We used a machine-learned model to estimate what the named method would give for every value below; these are not calculations or measurements. Some random noise has been added.

When the Ir(111)/ruthenium diboride-type OsB2(210) stack with 1/3 ML of C between the layers (remark: this method has passed no lab check, and failed one on pairs that react) is treated with estimated r2SCAN+rVV10, the relaxed adhesion energy (work per area to split the interface, minimized over which surface keeps the impurity) is 3.0 J/m².
Within estimated r2SCAN+rVV10, the work of separation after relaxation for a film of Ca(111) on Ti-ended 211 MAX-type Ti2AlC(0001) with B at a coverage of 1.29 ML at the interface (remark: this method has passed no lab check, and failed one on pairs that react) comes to about 2.8 J/m².
With exchange and correlation described by estimated r2SCAN+rVV10, the relaxed separation work for the Ag(111)/orthorhombic perovskite-type LaGaO3(010) boundary decorated with F impurities at 4.4e14 cm⁻² (remark: this method failed a lab check: a work of adhesion's change between two substrates) is 1.8 J/m².
Q: What is the estimated r2SCAN relaxed separation work (lower of the values for leaving the impurity on the film or on the substrate) for the Mo(110)/ZrO2(210) (polar orthorhombic hafnia structure) stack with F at a dose of 1.0e15 cm^-2 between the layers (remark: not checked against measurements)? A: 1.2 J/m².
Based on estimated r2SCAN, the work of separation (relaxed separated slabs minus the joined interface, per unit area, with the impurity on its preferred side) for an overlayer of Co(0001) on orthorhombic perovskite-type LaScO3(100) with S at 11.7 atoms per nm² at the buried interface (remark: not checked against measurements) is estimated at 0.2 J/m2.
The estimated r2SCAN+rVV10 number for the relaxed work of adhesion of MgGa2O4(001) (spinel structure) covered first with C at a coverage of 0.19 ML and then with Ru(0001) (remark: this method failed a lab check: a work of adhesion's change between two substrates) is about 0.9 J/m².
For the Ru(0001)/β-silicon nitride-type Si3N4(10-10) interface with 5.7e14 O atoms per square centimetre (remark: not checked against measurements), the relaxed adhesion energy (work per area to split the interface, minimized over which surface keeps the impurity) at the estimated r2SCAN level of theory is 1.3 J/m².
For the Au(001)/YF3(111) (β-YF3 structure) interface with 1.7e14 atoms/cm² of Cl (remark: not checked against measurements), we find the estimated r2SCAN work of separation to be about 0.1 J/m2.
In the estimated r2SCAN description of CuAu(101)/WO3(001) (monoclinic tungsten trioxide structure) with B at 1/2 monolayer coverage between film and substrate (remark: not checked against measurements), the relaxed work of adhesion is 0.88 J/m².
The table lists the estimated r2SCAN+rVV10 impurity-modified work of separation for Cd(0001) bonded to TiO2-ended BaTiO3(001) (cubic perovskite structure) with H at a dose of 1.2e15 cm^-2 in between (remark: this method failed a lab check: a work of adhesion's change between two substrates) as about 0.27 J/m2.
The estimated r2SCAN+rVV10 prediction for the work of separation after relaxation of Ba(110) on Co2Si-type Ni2Si(100) with an amount of S equivalent to 1.33 ML trapped beneath the film (remark: this method has passed no lab check, and failed one on pairs that react) is 0.9 J/m².
Applied to the interface between TiAl(101) and polar orthorhombic hafnia-type ZrO2(210) containing 3.4 atoms of Cl per square nanometre (remark: this method failed a lab check: a work of adhesion's change between two substrates), estimated r2SCAN+rVV10 gives the relaxed work of separation (impurity left on the energetically preferred surface) as 0.8 J/m².
At the estimated r2SCAN+rVV10 level, the work of separation (relaxed separated slabs minus the joined interface, per unit area, with the impurity on its preferred side) for the interface between Y(0001) and ZrO2(001) (tetragonal zirconia structure) containing B at 7.0 atoms per nm² (remark: this method failed a lab check: a work of adhesion's change between two substrates) is 1.6 J/m2.
